Rough figures, taken from calculations and perturbed at random.

If approximate HSE06 hybrid DFT is used for interfacial Sc occupying Al or Ga lattice sites in the AlN/GaN(0001) heterostructure (2.85 x 10^14 cm^-2), the resulting segregation energy E_seg from the AlN interior is 0.0 eV.
The predicted migration energy barrier along the [0 0 1] direction for diffusion of interstitial B in α-quartz silicon dioxide (+3 charge state), using approximate r2SCAN meta-GGA, is 0.8 eV.
Based on approximate r²SCAN with HSE06 band edges, the EF − Ev at the interface for InP (001) covered by CuAl (remark: this method failed its lab check) is estimated at 1.36 eV.
Evaluating the association energy (positive = bound) for neutral pair from neutral constituents for an interstitial F atom paired with an interstitial C atom (F_i–C_i) in silicon with approximate HSE06 hybrid DFT gives 2.4 eV.
The predicted upper limit on E_mig for 3D diffusion for diffusion of interstitial Pd in θ-aluminum oxide (neutral), using approximate r2SCAN meta-GGA, is about 2.9 eV.
The short answer is that the approximate HSE06 hybrid DFT association energy (positive = bound) for neutral pair from neutral constituents for As on Si's site next to F on C's site in 4H-SiC (P63mc) is 2.44 eV.
Approximate r²SCAN (VASP, relaxed, force limit: 0.01, spin orbit: False) | In substituting for Si in plane 5 (site 1, 4 Si neighbors) at the a-Ti0.50Si0.50/Si interface, sample 10 | electron barrier height shift | about 0.96 eV
The association energy (positive = bound) for neutral pair from neutral constituents obtained with approximate HSE06 hybrid DFT for an interstitial N atom paired with an interstitial H atom (N_i–H_i) in m-hafnia (remark: H_i–N_i can rearrange into a lower defect; N_i can rearrange into a lower defect) is 3.87 eV.
If approximate PBE0 is used for Li incorporated on the Zn sublattice paired with Ag incorporated on the Zn sublattice (Li_Zn–Ag_Zn) in zinc(II) oxide (remark: Li_Zn probably holds its hole too weakly here), the resulting association energy (positive = bound) for Ag_Zn′ + Li_Zn′ → (Ag_Zn-Li_Zn)′′ is about -1.0 eV.
At the approximate r2SCAN meta-GGA level, the solute-vacancy binding energy (positive = attractive) for diffusion of the Cu_Au-V_Au complex in gold is about 0.0 eV.
Evaluating the segregation energy E_seg from the bulk for the C dopant occupying Si site 3 in plane 1 of an amorphous Ti0.50Si0.50 contact to Si (4 Ti and 2 Si nearest neighbors, sample 7) with approximate r²SCAN (VASP, relaxed) gives -0.46 eV.
The approximate HSE06 hybrid DFT prediction for the metastable E_CBM - E(-3/-4) of a Zr vacancy (V_Zr) in monoclinic zirconium dioxide (P2_1/c) (remark: v_Zr can rearrange into a lower defect) is about 3.05 eV.
For a Be3Ir/ZrO2 stack (remark: a learned potential made the glass), we find the approximate r2SCAN meta-GGA W_sep (unrelaxed) to be 3.73 J/m2.
